Rough figures, taken from calculations and perturbed at random.

The approximate DFT (r2SCAN) value of the binding energy of the complex ((Sc_{Hf}–Ta_{Hf})^-5 formed from Sc_{Hf}^-1 + Ta_{Hf}^-4, positive if bound) for Sc on Hf's site next to Ta on Hf's site in HfO2 (Pca21) (remark: some electrons of Sc_Hf–Ta_Hf(-5) may be the host's own; Sc_Hf–Ta_Hf(-5) may not be converged; some electrons of Ta_Hf(-4) may be the host's own) is 0.0 eV.
Result for the O_{N}-V_{Al} complex in wurtzite aluminum nitride (remark: v_Al can rearrange into a lower defect), approximate PBE0 level, binding energy of the complex ((O_{N}–V_{Al})^-2 formed from O_{N}^+1 + V_{Al}^-3, positive if bound): 2.72 eV.
As for C on B's site next to a vacancy of B in BN (F-43m), the binding energy of the complex ((C_{B}–V_{B})^-1 formed from C_{B}^+1 + V_{B}^-2, positive if bound) with approximate PBE0 comes out at about 1.83 eV.
Approximate DFT (r2SCAN) binding energy of the complex ((V_{O}–V_{Si})^-4 formed from V_{O}^0 + V_{Si}^-4, positive if bound) for the V_{O}-V_{Si} complex in zircon-type hafnium orthosilicate (remark: the host may rearrange around v_O–v_Si(-4); v_O–v_Si(-4) may not be converged; v_O–v_Si can rearrange into a lower defect; v_Si(-4) may not be converged; v_Si can rearrange into a lower defect): about 0.1 eV.
The predicted binding energy of the complex ((N_{B}–H_{i})^-2 formed from N_{B}^-1 + H_{i}^-1, positive if bound) for N on B's site next to interstitial H in h-BN (P63/mmc) (remark: the host may rearrange around N_B(-1)), using approximate PBE0, is 1.97 eV.
